Estimated by a model fitted to DFT

compound, symmetry, system, functional, remark, result
4H-SiC, -, aluminum–arsenic defect pair (Al(C)–As(Si)), surrogate HSE, -, pair binding energy for neutral defects (isolated defects minus complex) 3 eV
o-HfO2, "Pca21, no. 29", phosphorus–titanium defect pair (P(Hf)–Ti(Hf)), surrogate HSE, shallow levels aren't counted, (+/0) defect level below the bottom of the conduction band 2.36 eV
m-ZrO2, -, tantalum–titanium defect pair (Ta(Zr)–Ti(Zr)), estimated HSE, -, pair binding energy for Ta(Zr) (q = +1) + Ti(Zr) (q = +1) ⇌ (Ta(Zr)–Ti(Zr)) (q = +2) (isolated defects minus complex) -0.1 eV